Estimates, from a fitted model

Each compound, then its ML-estimated heat of formation [eV/atom]
ErGaO3 -3.1
SnCl4 (I41/amd) -1.1
Rb-Ag compound RbAg₂ 0.02
Eu₂Lu₆C₃I₁₀ -1.3
hafnium tin selenide (HfSnSe) -0.9
Co-Ni-W compound CoNiW₂ (Pm3̄m) -0.02
Mg-Pb compound MgPb₄ (Aea2) -0.05
silver molybdenum oxide (Ag₂MoO₃) -1.2
rubidium bismuth fluoride (RbBiF₄) -2.6
Hf-Hg compound Hf₃Hg -0.19
copper cobalt oxide (Cu₁.₇₅Co₀.₂₅O) -0.66
Nb-Cu compound Nb₂Cu 0.02
Cs2PbBr6 -1.4
zirconium lithium hydride (Zr₀.₉₂Li₀.₀₈H₁.₉₆) -0.56
potassium bismuth bromide (KBi₂Br₇) (P1̄) -1.0
cesium bromodichloride -1.3